crystal & symmetry & theory & Drude plasma energy ħΩ_p [eV] \\
\hline
Zn2TcB4Mo2W & P3m1 & ML-DFT (r2SCAN) & 3.5 \\
BaSrZrNbO$_{6}$ & F-43m & ML-DFT (r2SCAN) & 3.4 \\